Surrogate-model predictions

{"compound": "BaO-terminated cubic perovskite-structured barium titanate (001)–hafnium (0001) interface", "method": "ML-r2SCAN+rVV10", "remark": "this method failed a lab check: a work of adhesion's change between two substrates", "reversible work per unit area to separate the interface into two free surfaces [J m⁻²]": 1.41}
{"compound": "Ti2GaN (10-10)/barium orthoplumbate (110) junction", "method": "ML-r2SCAN+rVV10", "remark": "this method failed a lab check: work of separation", "work per unit area to separate the interface into two free surfaces [J m⁻²]": 2.27}
{"compound": "ScAuSn (110)/magnesium hydride (110) junction", "method": "ML-r2SCAN+rVV10", "work per unit area to separate the interface into two free surfaces [J m⁻²]": 1.26}
{"compound": "niobium tetratelluride (100)/dimolybdenum nitride (001) junction", "method": "ML-r2SCAN+rVV10", "work per unit area to separate the interface into two free surfaces [J m⁻²]": 1.63}
{"compound": "palladium silicide (0001)/vanadium aluminum carbide (0001) junction", "method": "ML-r2SCAN+rVV10", "work per unit area to separate the interface into two free surfaces [J m⁻²]": 4.05}
{"compound": "rhombohedral barium titanate (11-20)/zirconium oxysulfide (110) junction", "method": "ML-r2SCAN+rVV10", "work per unit area to separate the interface into two free surfaces [J m⁻²]": 1.5}
{"compound": "FeSi-structured cobalt monosilicide (001)–cadmium (0001) interface", "method": "ML-r2SCAN+rVV10", "remark": "this method has passed no lab check, and failed one on pairs that react", "reversible work per unit area to separate the interface into two free surfaces [J m⁻²]": 1.7}
{"compound": "Pd5B2 (100)/hafnium disulfide (0001) junction", "method": "ML-r2SCAN+rVV10", "remark": "this method failed a lab check: work of separation", "work per unit area to separate the interface into two free surfaces [J m⁻²]": 1.16}
{"compound": "P42/mnm IrO2(101) on P-6m2 WN(10-12)", "method": "ML-r2SCAN+rVV10", "work per unit area to separate the interface into two free surfaces [J m⁻²]": 4.95}
{"compound": "ZrIr3 (110)/scandium diboride (10-11) junction", "method": "ML-r2SCAN+rVV10", "work per unit area to separate the interface into two free surfaces [J m⁻²]": 4.62}
{"compound": "tugarinovite-structured molybdenum dioxide (010)–ruthenium aluminide (110) interface", "method": "ML-r2SCAN+rVV10", "remark": "this method has passed no lab check, and failed one on pairs that react", "reversible work per unit area to separate the interface into two free surfaces [J m⁻²]": 2.58}
{"compound": "I4/mcm Co2B(101) on Pnma MoGe2(001)", "method": "ML-r2SCAN+rVV10", "work per unit area to separate the interface into two free surfaces [J m⁻²]": 3.71}